Surrogate-model predictions

crystal	symmetry	system	functional	result
rutile GeO$_2$	P4$_2$/mnm, No. 136	La substitutional on Ge adjacent to a N substitutional on O	surrogate DFT-HSE06	pair binding energy (positive if bound) for E$_F$ at midgap -0.12 eV
rutile (TiO$_2$)	-	As substitutional on O adjacent to a Zr substitutional on Ti	surrogate DFT-HSE06	pair binding energy (positive if bound) for As$_{O}^{•••••}$ + Zr$_{Ti}^{×}$ → (As$_{O}$–Zr$_{Ti}$)$^{•••••}$ 0.06 eV